Machine-learning estimates, not calculations

[ML-predicted HSE06] beta-Ga2O3, Sn–Ni complex (Sn_{Ga}–Ni_{i}) (remark: shallow levels aren't counted): (2+/+) thermodynamic transition level below the conduction band edge = 1.44 eV
[ML-predicted HSE06] α-quartz SiO2 (space group P3221, trigonal), P–Y complex (P_{Si}–Y_{Si}) (remark: shallow levels aren't counted): donor ionization energy (+/0) = 6.63 eV
[ML-estimated HSE06] wurtzite AlN (space group P63mc), interstitial H next to interstitial N (remark: shallow levels aren't counted): (0/2−) thermodynamic transition level below the conduction band edge = 1.33 eV